Approximate values: calculated results with some random noise added.

Density functional theory with approximate r2SCAN puts the upper-bound migration barrier for 3D percolation for interstitial Sn diffusion in zircon-type HfSiO4 (4+ charge state) at about 2.05 eV.
Within the approximate HSE06 approximation, the association energy (neutral pair from neutral constituents, positive if bound) for the Cl_O-Hf_Al complex in α-Al2O3 (remark: Cl_O–Hf_Al(0) has rearranged away from the named sites; the host may rearrange around Cl_O–Hf_Al(0)) takes the value about 2.1 eV.
Based on approximate HSE06, the association energy (neutral pair from neutral constituents, positive if bound) for the Ge_C-Ge_C complex in diamond (C) is estimated at -2.81 eV.
When the interface of Si0.75Ge0.25 on Si(001) (remark: the alloy is an ordered stand-in) is treated with approximate r2SCAN, the hole barrier from Si0.75Ge0.25 into Si is about 0.1 eV.
Within approximate HSE06, the association energy (neutral pair from neutral constituents, positive if bound) for the Ti_In-H_i complex in bixbyite In2O3 (Ia-3) comes to about -0.1 eV.
Method: approximate r2SCAN+rVV10 with HSE06 band edges; property: electron barrier from BiAlO3 into Si3N4; structure: trigonal Si3N4(10-10)/rhombohedral BiAlO3(11-20); value: 3.6 eV.
Approximate r2SCAN puts the vacancy formation energy (Evf) for diffusion of the Re_Ta-V_Ta complex in bcc Ta at about 3.34 eV.
Note that the approximate HSE06 with spin–orbit coupling hole barrier from Si0.59375Ge0.40625 into Si0.75Ge0.25 for Si0.59375Ge0.40625/Si0.75Ge0.25 on Si0.75Ge0.25(001) is 0.19 eV.
Estimated E(solute at interface) − E(solute in bulk In0.25Ga0.75As) for S in place of As at the interface of In0.25Ga0.75As on GaAs(001) (1.56×10¹⁴ per cm²) (approximate HSE06): 0.07 eV.
